# A fitted model's guesses for known or invented materials (not simulated directly)

Calculations on the HfZrO$_{4}$(101) [P$\bar{1}$] [baddeleyite (-101)]/Ga$_{2}$AsP(100) [P$\bar{4}$m2] [zincblende (110)] heterointerface with ML-r2SCAN+rVV10 with HSE06 band edges yield a valence-band edge of HfZrO$_{4}$ above that of Ga$_{2}$AsP of -3.04 eV.
Calculations on Mg$_{2}$Si(110) [Fm$\bar{3}$m]/SrZrO$_{3}$(100) [Pm$\bar{3}$m] with ML-r2SCAN+rVV10 (remark: this method failed a lab check) yield a work of separation of 1.26 J/m^2.